In0.3125Ga0.6875As0.75Sb0.25/In0.5625Ga0.4375As on GaAs(001)
functional: ML-HSE06+SOC
estimated second layer's gap: 0.7 eV